amorphous (ZnO)0.58(GeO2)0.27(WO3)0.15 by ML-r²SCAN with HSE06's shift (remark: a learned potential made the glass; this method failed a lab check) -> estimated optical gap E_opt from Tauc extrapolation 3.86 eV
amorphous Si49P25Ni17Sr9 oxide by ML-r²SCAN with HSE06's shift (remark: a learned potential made the glass; this method failed a lab check) -> estimated optical gap E_opt from Tauc extrapolation 5.72 eV
amorphous Te56Al24Si20 oxide by ML-r²SCAN with HSE06's shift (remark: a learned potential made the glass; this method failed a lab check) -> estimated optical gap E_opt from Tauc extrapolation 3.86 eV
amorphous (La2O3)0.344(Nb2O5)0.219(WO3)0.438 by ML-r²SCAN with HSE06's shift (remark: a learned potential made the glass; this method failed a lab check) -> estimated optical gap E_opt from Tauc extrapolation 4.44 eV
amorphous (Y2O3)0.37(WO3)0.329(TiO2)0.301 by ML-r²SCAN with HSE06's shift (remark: a learned potential made the glass; this method failed a lab check) -> estimated optical gap E_opt from Tauc extrapolation 4.27 eV
amorphous Sn30As24P46 (at.%) by ML-r²SCAN with HSE06's shift (remark: a learned potential made the glass; this method failed a lab check) -> estimated optical gap E_opt from Tauc extrapolation 0.75 eV
amorphous Ti21Sb48Te31 (at.%) by ML-r²SCAN with HSE06's shift (remark: a learned potential made the glass; this method failed a lab check) -> estimated optical gap E_opt from Tauc extrapolation 0.81 eV
amorphous (ZnO)0.663(Ga2O3)0.227(WO3)0.11 by ML-r²SCAN with HSE06's shift (remark: a learned potential made the glass; this method failed a lab check) -> estimated optical gap E_opt from Tauc extrapolation 3.35 eV
amorphous Ga15Sb38Se47 (at.%) by ML-r²SCAN with HSE06's shift (remark: a learned potential made the glass; this method failed a lab check) -> estimated optical gap E_opt from Tauc extrapolation 0.84 eV
amorphous Ge20Sb36Se44 (at.%) by ML-r²SCAN with HSE06's shift (remark: a learned potential made the glass; this method failed a lab check) -> estimated optical gap E_opt from Tauc extrapolation 0.70 eV
amorphous Ga26Te74 (at.%) by ML-r²SCAN with HSE06's shift (remark: a learned potential made the glass; this method failed a lab check) -> estimated optical gap E_opt from Tauc extrapolation 0.73 eV
amorphous Al20Sb12Te48Se20 (at.%) by ML-r²SCAN with HSE06's shift (remark: a learned potential made the glass; this method failed a lab check) -> estimated optical gap E_opt from Tauc extrapolation 1.00 eV